an ML model of the study of adsorption in HSE06 (starting from r2SCAN's structures) predicts that the Ca₃BN₃(110) surface in P4/mmm, No. 123 has an adsorption energy of F by HSE06 of -1.23 eV.
ML-RPBE predicts that the MnW(110) surface in Fd-3m, No. 227 has an adsorption energy of H by RPBE of -0.69 eV.
an ML model of the study of adsorption in HSE06+D4 (starting from r2SCAN's structures) gives the PdIrCo(001) surface in Pmmn, No. 59 an adsorption energy of CH3 by HSE06+D4 of 0.69 eV.
an ML model of the study of adsorption in HSE06+D4 (starting from r2SCAN's structures) predicts that the CuPt₂(0001) surface in P-3m1, No. 164 has an adsorption energy of CO by HSE06+D4 of -1.56 eV.
an ML model of the study of adsorption in HSE06+D4 (starting from r2SCAN's structures) predicts that the YC₃N₅(11-2) surface in P2₁/m, No. 11 has an adsorption energy of CO by HSE06+D4 of -0.46 eV.
ML-DFT (r2SCAN) predicts that the (10-11) surface of SrMn2Ga2 in P-3m1 has an adsorption energy of H by r2SCAN of -0.34 eV.
ML-DFT (r2SCAN) predicts that the Cu₂Ca₃(010) surface in Cmc2₁, No. 36 has an adsorption energy of N by r2SCAN of -1.28 eV.
ML-RPBE predicts that the (170) surface of Rh3Ir4As8P6 in P2/m has an adsorption energy of N by RPBE of 1.01 eV.
ML-RPBE predicts that the (111) surface of TaW2B4 in P4/m has an adsorption energy of Cl by RPBE of -1.19 eV.
ML-RPBE predicts that the FeYb₃O₆(110) surface in Cmc2₁, No. 36 has an adsorption energy of CO by RPBE of -0.49 eV.
ML-RPBE predicts that the (11-20) surface of SrMnTe3 in P63cm has an adsorption energy of OH by RPBE of 0.16 eV.
an ML model of the study of adsorption in HSE06+D4 (starting from r2SCAN's structures) gives the Pt₂Ir₆B₈Br₃(001) surface in P-1, No. 2 an adsorption energy of H by HSE06+D4 of -0.47 eV.